ML estimates (not calculations).

Ag2Ga2Bi in P4/mbm by ML-r2SCAN → reflectance (550 nm) 79.4 %
Ti9Cr15C2N14 in I4/mmm by ML-r2SCAN → reflectance (550 nm) 49.0 %
Mg2In9Ge in P-3c1 by ML-r2SCAN → reflectance (550 nm) 89.0 %
La6CoAg2 in P2_1/c by ML-r2SCAN → reflectance (550 nm) 60.1 %